At the ML-r2SCAN+rVV10 with HSE06 band edges level, the CuPd (110)–Li3PO4 (010) interface shows an n-type Schottky barrier height of 4.63 eV. According to ML-r2SCAN, tetragonal FrSc5Se8 (space group No. 88) has a high-frequency dielectric constant ε∞ (r2SCAN) of 7.45. According to ML-r2SCAN, tetragonal Y4Al3VCu4 (space group No. 123) has an electrical resistivity at 300 K of 70 uOhm cm. At the ML-r2SCAN level, ErPGe (space group Pmma) shows a plasma frequency of 4.50 eV. According to ML-r2SCAN, a (001)-oriented tetragonal KB5C surface (space group No. 99) (from the bulk band edges) has an E_vac − E_VBM of 2.00 eV. According to ML-RPBE, a (001)-oriented tetragonal Ta4N5 surface (space group No. 87) has an Ead of H using RPBE of -0.08 eV. According to ML-r2SCAN+rVV10, V2O4(MoO4) (space group Pnma) has a mh of 3.2 mₑ. According to ML-r2SCAN with HSE06 band edges, the point defect Se_Br in orthorhombic Ag2MgBr4 (space group No. 65) (remark: further charges may be stable) has a charge-state transition level (1+/0) referenced to the VBM of 0.36 eV.